Estimates for ideal, clean interfaces

Crystal & Theory & Remark & Interfacial work of separation [J/m2] \\
\hline
Pm-3m TbHg(110) on P213 FeSi(100) & surrogate r2SCAN+rVV10 & this method failed a lab check: work of separation & 2.98 \\
GaSb(110) [F-43m]/BaCu4S3(010) [Cmcm] interface & surrogate r2SCAN+rVV10 & - & 0.4 \\
P6322 Ni3N(0001) on P4/mbm V3B2(110) & surrogate r2SCAN+rVV10 & - & 5.93 \\
Fm-3m Cu(111) on Pm-3m LiTl(100) & surrogate r2SCAN+rVV10 & - & 1.89 \\
InTe(110) [Fm-3m]/Pd2Si(10-10) [P-62m] interface & surrogate r2SCAN+rVV10 & - & 1.58 \\
Pnma TiB(001) on I-42d MgSiAs2(101) & surrogate r2SCAN+rVV10 & this method failed a lab check: work of separation & 2.46 \\
TaB2(0001) [P6/mmm]/Hf5Ge3(10-10) [P6_3/mcm] interface & surrogate r2SCAN+rVV10 & - & 4.7 \\
MgCu2(111) [Fd-3m]/InF3(01-12) [R-3c] interface & surrogate r2SCAN+rVV10 & this method failed a lab check: work of separation & 2.27 \\
Tc(10-10) [P6_3/mmc]/TiN(100) [Fm-3m] interface & surrogate r2SCAN+rVV10 & - & 2.74 \\
PtTe(0001) [R-3m]/NbN(10-10) [P-6m2] interface & surrogate r2SCAN+rVV10 & - & 0.51 \\
Ir(001) on a Ta-ended TaB2(0001) substrate & surrogate r2SCAN+rVV10 & this method has passed no lab check, and failed one on pairs that react & 7.18 \\
CrO2(100) [P4_2/mnm]/NaBr(100) [Fm-3m] interface & surrogate r2SCAN+rVV10 & this method failed a lab check: work of separation & 0.41 \\
Ni(110) [Fm-3m]/W(100) [Im-3m] interface & surrogate r2SCAN+rVV10 & - & 4.81 \\
Ag(110) [Fm-3m]/Co2AlSi2(0001) [P-3m1] interface & surrogate r2SCAN+rVV10 & - & 1.99 \\
Mg(0001) [P6_3/mmc]/Ca2Ga2O5(110) [Ima2] interface & surrogate r2SCAN+rVV10 & this method failed a lab check: work of separation & 1.36 \\
RuAl(110) on a CaWO4(112) substrate & surrogate r2SCAN+rVV10 & this method failed a lab check: a work of adhesion's change between two substrates & 0.76 \\